Compound; Symmetry; Functional; Remark; dE_g/dP [meV/GPa]
Ba4Ag4TeSe3F4; P-1; ML-r2SCAN meta-GGA; -; 43
MgCoTe3O8; C2; ML-r²SCAN+U; -; -53
NaTiOF3; Ama2; ML-r2SCAN meta-GGA; -; 10
hemisodium phosphate; P21/c; ML-r2SCAN meta-GGA; -; 127
Zn2TeS; I-4; ML-r²SCAN+rVV10; -; 67
thionyl fluoride; Pca21; ML-r²SCAN+rVV10; -; -93
lithium cadmium vanadate; Cmcm; ML-r2SCAN meta-GGA; -; 3
Ba2O(SO4); P-1; ML-r2SCAN meta-GGA; -; 13
CoPa2F12; P-1; ML-r²SCAN+rVV10; -; -36
NdAgS2; P21/c; ML-r2SCAN meta-GGA; 4f levels left out; 0
CsSm2AgSe4; Cmcm; ML-r²SCAN+rVV10; 4f levels left out; -50
CH3OSCl; P21/c; ML-r2SCAN meta-GGA; -; -67
Ba3SnS5; I4/mcm; ML-r²SCAN+rVV10; -; -7
ScBe12Zn2C4NO12; P-1; ML-r2SCAN meta-GGA; -; 5
Tl4Cu(SO4)2(OH)6; P-1; ML-r2SCAN meta-GGA; -; -20
ThBe3V2S6; R3m; ML-r2SCAN meta-GGA; -; -12
Pt3Sn4Se4; P1; ML-r²SCAN+rVV10; -; 4
C4H10MgBr4F6N2; C2/c; ML-r²SCAN+rVV10; -; 27
Y6HgSi2S14; P3; ML-r2SCAN meta-GGA; -; -17
BaLa2HfCrO8; I41/a; ML-r2SCAN meta-GGA; -; 0
Na6Mg2Mn3F24; P1; ML-r²SCAN+U; -; -12
Na5Zr3F14; Cccm; ML-r²SCAN+U; -; 1
BaCrMoO6; P312; ML-r2SCAN meta-GGA; -; 0